crystal  method  remark  hole injection barrier [eV]
R-3m PtCoO2(11-20) on I4/mmm Ca4As2O(001)  ML-r²SCAN+rVV10 with HSE06 band edges  this method failed a lab check  0.61
rhombohedral Ti8C5(01-12)/cubic BaSnO3(110) Schottky contact, fit 2  ML-r²SCAN+rVV10 with HSE06 band edges  this method failed a lab check  3.32
cubic Au(111)/tetragonal Ba3SiO5(001) Schottky contact  ML-r²SCAN+rVV10 with HSE06 band edges  this method failed a lab check  0.82
hexagonal Cr2AlC(10-10)/orthorhombic AlGaN2(010) [wurtzite (10-10)] Schottky contact  ML-r²SCAN+rVV10 with HSE06 band edges  this method failed a lab check  2.53
Pnma NiGe(001) on 6H SiC(10-10)  ML-r²SCAN+rVV10 with HSE06 band edges  this method failed a lab check  1.40
cubic Al(100)/orthorhombic CaBr2(010) Schottky contact  ML-r²SCAN+rVV10 with HSE06 band edges  this method failed a lab check  3.26
hexagonal NbN(10-10)/hexagonal MoSe2(0001) Schottky contact  ML-r²SCAN+rVV10 with HSE06 band edges  this method failed a lab check  0.14
hexagonal WN(10-10)/cubic BaSe(100) Schottky contact  ML-r²SCAN+rVV10 with HSE06 band edges  this method failed a lab check  0.96